Estimates from a network trained on simulations for known or invented materials

We ran ML-DFT-r2SCAN on the (011) surface plane of KNdS₂O₈ in P1̄, No. 2 (from the bulk band edges) (remark: 4f levels left out) and found that its ionisation energy is 7.17 eV.
When the (061) surface of Ni3Al2B2 in Cmmm is calculated with ML-r2SCAN+rVV10, the WF is 4.94 eV.
When ZrRuSi on InAs(001) is calculated with ML-r2SCAN with HSE06 band edges (remark: this method failed a lab check), the Φ_Bn is -0.40 eV.
We ran an ML model of a dielectric-dependent hybrid+SOC on the junction between PbZrO₃ and KNbO₃ (substrate: LSAT(001)) (remark: this method failed a lab check) and found that its conduction band offset (KNbO₃ relative to PbZrO₃) is -1.24 eV.
When Nb3Ru on amorphous Al2O3 is calculated with ML-DFT-r2SCAN (remark: a learned potential made the glass), the W_sep (unrelaxed) is 2.71 J/m².
When the TaNi₃/AlSb(110) contact is calculated with ML-r2SCAN with HSE06 band edges (remark: this method failed a lab check), the Φ_Bn is 0.90 eV.
We ran ML-DFT-r2SCAN on Sc₂TmCsO₆ in R3̄, No. 148 and found that its r2SCAN high-frequency relative permittivity is 3.37.
When 72.4GeO₂·20.4MgO·5.1WO₃·2La₂O₃ glass is calculated with ML-r2SCAN with HSE06's shift (remark: a learned potential made the glass; this method failed a lab check), the estimated E_Tauc is 4.53 eV.
When SnAl₂ZnAs₄ in Pmn2₁, No. 31 (at 300 K) is calculated with ML-r2SCAN+rVV10, the isotopically pure lattice thermal conductivity is 22.2 W m-1 K-1.
We ran ML-HSE06+SOC on the junction between Al₀.₇₅In₀.₂₅N and Ga₀.₉₃₇₅Al₀.₀₆₂₅N (substrate: AlN(101̄0)) (remark: this method failed a lab check) and found that its conduction band offset (Al₀.₀₆₂₅Ga₀.₉₃₇₅N relative to In₀.₂₅Al₀.₇₅N) is 0.11 eV.
We ran ML-DFT-r2SCAN on Ga₂In₄Y in I4/mmm, No. 139 and found that its modulus of elasticity in shear is 15.1 GPa.
We ran ML-r2SCAN+rVV10 on Si₀.₈₁B₀.₁₉O₀.₉₅₃N₀.₆₃₅ glass (remark: a learned potential made the glass) and found that its elastic modulus is 119 GPa.
When the point defect N(S) in Ag₃AsS₄ in Pmn2₁, No. 31 is calculated with ML-r2SCAN with HSE06 band edges (remark: further charges may be stable), the acceptor level (0/−) above E_v is 0.59 eV.
We ran ML-r2SCAN+U+rVV10 on TlCrGeCl6 in P312 and found that its effective mass (holes) is 2.81 m_0.
When ML ZrSe₃ contacted by Sb(011̄2) is calculated with ML-r2SCAN+rVV10, the W_ad (unrelaxed) is 0.47 J/m².
We ran ML-r2SCAN with hybrid band edges on amorphous Pb0.5Hf0.5O0.91N0.39 on GaN (remark: a learned potential made the glass; this method failed a lab check) and found that its conduction band offset (barrier for electrons) is 0.27 eV.